Surrogate-model predictions

Calculations on the O_N-Si_N pair in wurtzite GaN with ML-estimated HSE06 yield a binding energy (attraction positive) for O_N(+1) + Si_N(+1) → O_N–Si_N(+2) of -0.23 eV.

Calculations on a complex of B substituting for Si and Nb replacing a Si atom in α-quartz SiO2 with ML-HSE06 yield a binding energy evaluated at the valence band's top of 0.17 eV.

With estimated HSE06, we obtain for the 1NN complex of the Y-on-Zn substitution with a single As atom replacing O in wurtzite ZnO a Fermi-level-dependent binding energy at mid-gap of 0.27 eV.

With estimated HSE06, we obtain for one Ta atom in place of a host Ge atom as a nearest neighbour of the Cu interstitial in rutile GeO2 a binding energy (positive if they attract) (Ta_Ge(+1) + Cu_i(0) + e⁻ → Ta_Ge–Cu_i(0)) of 0.55 eV.

Calculations on B on Zr's site next to Si on Hf's site in Hf0.5Zr0.5O2 in hafnia's polar orthorhombic form, with Hf and Zr in alternate (001) planes with estimated HSE06 yield a binding energy with pair and constituents neutral of 0.87 eV.

Calculations on F at a site normally held by O as a nearest neighbour of one Cd atom in place of a host Hf atom in monoclinic HfO2 with ML-HSE06 yield a reaction energy gain for Cd_Hf(0) + F_O(+1) → Cd_Hf–F_O(+1) of 0.45 eV.

Calculations on a Cl interstitial paired with a Ni_i interstitial in silicon with surrogate HSE06 yield a binding energy, neutral complex from neutral partners of 0.32 eV.

Calculations on P occupying one C site immediately neighbouring an interstitial K atom in 4H-SiC with ML-HSE06 yield a binding energy of the complex formed via P_C(+1) + K_i(+1) → P_C–K_i(+2) of -0.35 eV.